- SnPd23Ca8O32 (I-4m2), (112) surface: ML-r²SCAN surface energy σ 1.6 J m⁻²